Calculated results with some random noise added

Within approximate DFT-HSE06, the Al_B-B_N complex in h-boron nitride (remark: B_N(+1) may not be converged) is found to have a binding energy (positive if they attract) (Al_B(0) + B_N(+1) + h⁺ → Al_B–B_N(+2)) of 2.43 eV. Ga on Si's site next to In on Si's site in diamond cubic Si in Fd-3m was studied in approximate DFT-HSE06, where its transition level above valence band (-1/-2) equals 1.21 eV. Within approximate DFT-HSE06, the Mg_Al-V_Al complex in alpha-aluminum(III) oxide in R-3c, #167 (remark: Mg_Al–v_Al can rearrange into a lower defect; v_Al can rearrange into a lower defect) is found to have a binding energy (positive if they attract) (Mg_Al(-1) + v_Al(-2) → Mg_Al–v_Al(-3)) of -0.24 eV. Within approximate DFT-HSE06, the Fe_Ga-F_i complex in wurtzite gallium mononitride (remark: Fe_Ga–F_i can rearrange into a lower defect; F_i can rearrange into a lower defect) is found to have a binding energy (positive if they attract) (Fermi level at mid-gap) of 0.15 eV. Within approximate DFT-r2SCAN, migration of the Se_Si–V_Si pair in 3C-carborundum (charge state +1, unpaired electrons: 1) is found to have a migration barrier (in all three dimensions) of 6.06 eV. Within approximate DFT-HSE06, the S_O-H_i complex in monoclinic hafnium(IV) oxide (remark: a level of S_O–H_i may be missing) is found to have a binding energy (positive if they attract) (Fermi level at mid-gap) of 0.47 eV. Interstitial Co diffusion in monoclinic zirconium(IV) oxide (charge state +2, unpaired electrons: 1) was studied in approximate DFT-r2SCAN (remark: If the spin changes on the way, to 3 unpaired electrons, the barrier in r2SCAN could be as low as 2.90 eV; If the spin changes on the way, to 3 unpaired electrons, the barrier in HSE06 could be as low as 2.59 eV), where its migration barrier (along [1 0 1]) equals 3.78 eV. Within approximate DFT-HSE06, Ca on Al's site next to Sc on Al's site in wurtzite AlN in P63mc is found to have a binding energy (positive if they attract) (Ca_Al(-1) + Sc_Al(0) → Ca_Al–Sc_Al(-1)) of 0.03 eV.